Rough figures, taken from calculations and perturbed at random

approximate HSE06 gives Zr occupying one Si site immediately neighbouring C at a site normally held by O in α-quartz SiO2 (remark: C_O–Zr_Si(-1) has rearranged away from the named sites; C_O–Zr_Si(-2) has rearranged away from the named sites) a E(-1/-2) − E_VBM of 5.08 eV.

approximate HSE06 predicts that interstitial N beside Sc on the Al site in w-AlN has a +1/0 thermodynamic level (from VBM) of 2.19 eV.

approximate HSE06 gives the V_Ga defect adjacent to the Zn-on-Ga substitution in β-Ga2O3 (remark: Zn_Ga–v_Ga(+2) can rearrange into a lower defect; the host may rearrange around Zn_Ga–v_Ga(+2); Zn_Ga–v_Ga(+1) can rearrange into a lower defect; the host may rearrange around Zn_Ga–v_Ga(+1); Zn_Ga–v_Ga can rearrange into a lower defect) a (+2/+1) level measured from the valence band maximum of 0.72 eV.

approximate HSE06 gives Li on Ga's site next to O on N's site in wurtzite GaN a thermodynamic charge transition level (+1/0) from the valence band of 0.31 eV.

approximate HSE06 predicts that an O interstitial in alpha-Al2O3 (R-3c) has an energy of the 0/-2 transition above the valence band top of 4.72 eV.

approximate HSE06 predicts that a single N atom replacing O and Ca occupying one Hf site side by side in monoclinic HfO2 has a ε(+1/0) − E_V of 2.28 eV.

approximate HSE06 gives Hf on the La site next to a Si atom occupying a La site in hexagonal La2O3 (P-3m1) (remark: the host may rearrange around Hf_La–Si_La(+4)) a ε(+4/+2) referenced to the valence band edge of 0.41 eV.

approximate HSE06 predicts that the Al_Mg substitutional defect and the H_i defect on neighbouring sites in MgO (Fm-3m) has a transition level above valence band (+2/0) of 3.98 eV.